Estimated by a model fitted to DFT

With surrogate r2SCAN+rVV10, we obtain for CoSn (0001) [P6/mmm] on a NbRu (101) [P4/mmm] substrate a work of separation of 4.72 J/m².
Calculations on Pt (110) [Fm-3m] on a NiB (111) [Cmcm] substrate with surrogate r2SCAN+rVV10 yield a work of separation of 4.06 J/m².